β-AlGaO3/β-Al0.25In0.25Ga1.5O3 heterojunction, (−201) orientation, at the in-plane lattice constant of β-AlGaO3 | an ML model of a dielectric-dependent hybrid + SOC (remark: this method failed a lab check) | hole barrier from the first layer into the second -0.39 eV
KSbO3/Sr0.5Ca0.5TiO3 on LaGaO3(001) | an ML model of a dielectric-dependent hybrid + SOC (remark: this method failed a lab check) | hole barrier from the first layer into the second -0.78 eV
silver niobate/BiSc0.75Al0.25O3 heterojunction, (001) orientation, at the in-plane lattice constant of LaGa0.25Sc0.75O3 | an ML model of a dielectric-dependent hybrid + SOC (remark: this method failed a lab check) | hole barrier from the first layer into the second 0.05 eV
β-Al1.25In0.5Ga0.25O3/β-Al1.25Ga0.75O3 on β-Al0.25Ga1.75O3(010) | an ML model of a dielectric-dependent hybrid + SOC (remark: this method failed a lab check) | hole barrier from the first layer into the second -0.07 eV
strontium hafnate/Bi0.5La0.5ScO3 heterojunction, (001) orientation, at the in-plane lattice constant of KTaO3 | an ML model of a dielectric-dependent hybrid + SOC (remark: this method failed a lab check) | hole barrier from the first layer into the second -1.35 eV
β-Al0.75Ga1.25O3/β-AlGaO3 on β-In0.25Ga1.75O3(001) | an ML model of a dielectric-dependent hybrid + SOC (remark: this method failed a lab check) | hole barrier from the first layer into the second 0.07 eV
β-Ga0.5Al1.5O3/β-Ga1.25Al0.75O3 heterojunction, (−201) orientation, at the in-plane lattice constant of β-AlGaO3 | an ML model of a dielectric-dependent hybrid + SOC (remark: this method failed a lab check) | hole barrier from the first layer into the second -0.27 eV
β-Al1.25In0.5Ga0.25O3/β-AlGa0.75In0.25O3 heterojunction, (010) orientation, at the in-plane lattice constant of β-Ga2O3 | an ML model of a dielectric-dependent hybrid + SOC (remark: this method failed a lab check) | hole barrier from the first layer into the second -0.07 eV
lanthanum lutetium oxide/Sr0.5Ca0.5Sn0.75Ge0.25O3 heterojunction, (001) orientation, at the in-plane lattice constant of Sr0.5Ca0.5ZrO3 | an ML model of a dielectric-dependent hybrid + SOC (remark: this method failed a lab check) | hole barrier from the first layer into the second 0.95 eV
β-Al1.5In0.25Ga0.25O3/β-Al0.75In0.25GaO3 on β-In0.5Ga1.5O3(−201) | an ML model of a dielectric-dependent hybrid + SOC (remark: this method failed a lab check) | hole barrier from the first layer into the second -0.23 eV
K0.5Ag0.5NbO3/NaTaO3 on Na0.5Ag0.5NbO3(001) | an ML model of a dielectric-dependent hybrid + SOC (remark: this method failed a lab check) | hole barrier from the first layer into the second 0.77 eV
La0.5Y0.5Al0.5Sc0.5O3/lead titanate heterojunction, (001) orientation, at the in-plane lattice constant of SrTiO3 | an ML model of a dielectric-dependent hybrid + SOC (remark: this method failed a lab check) | hole barrier from the first layer into the second -1.28 eV